None of the values below was calculated or measured; each is a machine-learned estimate of what the named method would yield. Some random noise has been added.

Surrogate HSE predicts the binding energy (neutral pair from neutral constituents, positive means attraction) for the carbon–niobium complex (C_{Sr}–Nb_{Sr}) in tetragonal O3SrTi (I4/mcm) to be about 0.4 eV.
If surrogate HSE is used for a cobalt–niobium defect pair (Co$_{\mathrm{B}}$–Nb$_{\mathrm{i}}$) in c-BN, the resulting association energy (neutral defects, energy cost of separating the pair) is 4.4 eV.
For an added palladium atom on top of the layer in the first coordination shell of bromine on the S sublattice in monolayer MoS2, we find the surrogate HSE neutral-state binding energy to be 0.9 eV.
Our surrogate HSE estimate of the binding energy of the complex (neutral defects, isolated defects minus complex) for the nickel–hafnium complex (Ni_i–Hf_i) in rutile germania is about -0.56 eV.
For the Cr–Cl complex (Cr(Al)–Clᵢ) in AlAs, the pairing energy for neutral defects (energy cost of separating the pair) expected from surrogate HSE is about 1.30 eV.
Modelling the complex formed by copper in an interstitial position and a sulfur-on-nitrogen substitution (Cu_i–S_N) in h-boron nitride with surrogate HSE, one finds that the binding energy (positive if they attract) (between neutral defects) is about 0.77 eV.
When a N–Zn defect pair (N_i–Zn_i) in anatase titanium dioxide (I4_1/amd) is treated with surrogate HSE, the complex binding energy (positive if bound) for neutral defects is 3.1 eV.
The binding energy E$_{b}$ (positive means attraction) for neutral defects that surrogate HSE assigns to the carbon–chlorine complex ($\mathrm{C_{Ga}}$–$\mathrm{Cl_{P}}$) in zinc-blende GaP (F$\bar{4}$3m, #216) is about 1.4 eV.
With the surrogate HSE functional, the binding energy (isolated defects minus complex) for neutral defects for interstitial Na next to interstitial Pd in HfO2 (Pca21) works out to about 1.60 eV.
Question: For a defect pair of a Se vacancy and a Nb interstitial (V_Se–Nbᵢ) in ZnSe, what is the pair binding energy for neutral defects (> 0 is attractive) in surrogate HSE? Answer: 2.8 eV.
The surrogate HSE functional places the binding energy (positive if they attract) (between neutral defects) for Pt on Ga's site next to interstitial C in β-Ga2O3 (C2/m) at about 0.8 eV.
For a complex of a Cr-on-Zr substitution and an Ag-on-Zr substitution in monoclinic ZrO2 (P21/c, No. 14), the surrogate HSE binding energy E_b for neutral defects (positive means attraction) is about 0.9 eV.
System: a vacancy on the W sublattice directly beside the nitrogen adatom in monolayer WS2 (remark: all defects neutral); functional: surrogate HSE; defect-defect binding energy: about 2.0 eV.
For a system consisting of the complex formed by a substitutional Cl impurity at the O site and a substitutional Pd impurity at the Zr site in baddeleyite (zirconia), the surrogate HSE binding energy (positive if they attract) (between neutral defects) is 5.3 eV.
The entry for the Sr_B–Hf_i complex in c-boron nitride records the surrogate HSE pair binding energy (neutral defects, positive if bound) as 4.1 eV.
Property: pair binding energy (neutral defects, positive = bound); system: Li replacing W next to Al replacing W in 2H-S2W; surrogate HSE value: 0.2 eV.
Checked the surrogate HSE binding energy (positive if they attract) (between neutral defects) for a hydrogen–silver defect pair (H(i)–Ag(i)) in ordered Hf0.5Zr0.5O2 (Pc, #7, an ordered alloy) and got 0.66 eV.
